Machine-learning estimates, not calculations

Within estimated HSE06, a defect pair of tin at the hafnium position and the iron interstitial in monoclinic HfO2 (space group P2_1/c) (remark: shallow levels aren't counted) is found to have a double donor level (+2/+1) above Ev of 2.38 eV.
A defect pair of beryllium at the silicon position and the vanadium interstitial in 4H-SiC was studied in ML-predicted HSE06 (remark: shallow levels aren't counted), where its donor level (+1/0) above Ev equals 1.4 eV.